ML estimates for materials that may not exist:

At the ML-r²SCAN+rVV10 level, germanium-antimony-selenium glass (37 at.% Ge, 22 at.% Sb and 41 at.% Se) (remark: a learned potential made the glass) shows an energy of formation from the elements of -0.1 eV per atom. According to ML-r²SCAN+rVV10, amorphous La51Lu49 oxynitride with 13% N (remark: a learned potential made the glass) has an energy of formation from the elements of -3.4 eV per atom.